Task: estimate the ML-DFT-r2SCAN result for SrInAlSe₄ (Cmcm, no. 63) (at T = 300 K).
Answer: isotopically pure lattice thermal conductivity 1.9 W/(m K)